Estimates, from a fitted model

Columns: ML-estimated polycrystalline Young's modulus [GPa]; ML-estimated atomic volume [Å³ per atom]; ML-estimated Debye temperature [kelvins]; ML-estimated total thermal conductivity [W/(m K)]
Co0.86Pt0.14, 225, 11.7, 399, 76
La1.92Dy0.08O3, 124, 17.6, 356, 2.76
Ti0.6Nb0.4C0.91, 488, 10.8, 811, 36.3
CdSm2Ge2, 122, 23, 291, 12.6
Ti0.86V0.14C, 466, 10.2, 910, 30.5
BIrO3, 294, 9.1, 534, 31.0
Se0.8Sc0.2C0.94, 19.0, 22, 183, 4.18
HfTiNbVFeC5, 393, 10.5, 637, 12.0